Neither calculated nor measured, every value below is a machine-learned model's estimate of what the named method would find. Some random noise has been added.

The surrogate r2SCAN value of the interfacial segregation energy for an interface between CaGe and Si(001) containing an interstitial Zr atom (remark: an idealized interface) is -1.12 eV.
Using surrogate HSE06, we find that the defect-pair binding energy (all species neutral, positive for attraction) for Cu at an interstitial site adjacent to a single Au atom replacing Ge in germanium is 1.1 eV.
We report the surrogate r2SCAN relaxed work of separation (cost per unit area of detaching the film, with the impurity on the more favourable face) for a film of Pb(001) on TiO2-ended cubic perovskite-type SrTiO3(001) with 1.3e15 H atoms per square centimetre at the interface (remark: not checked against measurements) as about 0.05 J/m².
The surrogate r2SCAN functional places the bulk-to-interface segregation energy for In substituting for Si at the Si(110) face beneath a layer of Ca (fcc) (remark: an idealized interface) at -1.6 eV.
When the Cd(0001)/SnO(001) (litharge structure) junction incorporating 5.2 atoms/nm² of O (remark: this method failed a lab check: a work of adhesion's change between two substrates) is treated with surrogate r2SCAN+rVV10, the interfacial work of separation (both surfaces relaxed, impurity retained by the one that binds it more strongly) is 0.72 J/m2.
The relaxed work of separation (cost per unit area of detaching the film, with the impurity on the more favourable face) obtained with surrogate r2SCAN for Ta(110) on C-ended antiperovskite-type Ti3AlC(111) with Cl at an areal density of 7.8 nm^-2 trapped beneath the film (remark: not checked against measurements) is 0.55 J/m2.
For a system consisting of the 1NN complex of La substituting for Ge with Pd at a site normally held by Ge in Ge (Fd-3m), the surrogate HSE06 neutral-pair binding energy (positive when the pair is more stable than its separate neutral parts) is 1.7 eV.
The surrogate HSE06 incremental interstitial binding energy for the Ni_i defect attached to a single BeV defect in germanium (remark: all defects neutral) is about 3.1 eV.
Going by surrogate HSE06, the defect binding energy (pair and separate parts all uncharged, positive means bound) for tetragonal SrTiO3 containing the P-on-Ti substitution and an interstitial B atom as nearest neighbours should be 2.6 eV.
The value we adopt for the surrogate HSE06 neutral binding energy (referenced to the two isolated neutral defects, positive if pairing is favoured) of a complex of P on the O sublattice and substitutional Ge on the Al site at nearest-neighbour separation in LaAlO3 is 3.7 eV.
The entry for the interface between Ir(001) and ZrO2-ended BaZrO3(001) (cubic perovskite structure) containing N at a coverage of 0.44 ML (remark: this method failed a lab check: a work of adhesion's change between two substrates) records the surrogate r2SCAN+rVV10 relaxed film-substrate work of separation as 1.0 J/m².
For N substituting for Ge immediately neighbouring a single Ag interstitial in Ge, the surrogate HSE06 neutral-pair binding energy (positive when the pair is more stable than its separate neutral parts) is about 1.3 eV.
In surrogate HSE06, the pair stabilization energy (energy saved by combining two neutral defects into a neutral complex) associated with the Si vacancy and substitutional Li on the Si site side by side in SiGe, ordered as zinc blende (the real alloy is random) is 1.49 eV.
For Bi occupying one Si site placed at the Eu (bcc)-on-Si(001) interface (remark: an idealized interface), we find the surrogate r2SCAN segregation energy (minimum dopant energy over interface sites minus its energy within the semiconductor) to be about -1.5 eV.
The surrogate HSE06 pair binding energy for one Cd atom in place of a host W atom in the first coordination shell of Mn occupying one W site in monolayer WSe2 (remark: all defects neutral) is 1.0 eV.
For Te substituting for Ge paired with interstitial Mn at nearest-neighbour distance in Ge (Fd-3m), the pair binding strength (energy by which the neutral pair lies below its separate neutral constituents) at the surrogate HSE06 level of theory is about 0.29 eV.
Within the surrogate HSE06 approximation, the attachment energy (one extra neutral interstitial joining a neutral cluster, positive if bound) for a vacancy with two Se on neighbouring lattice sites in germanium after capturing the C interstitial takes the value 2.0 eV.
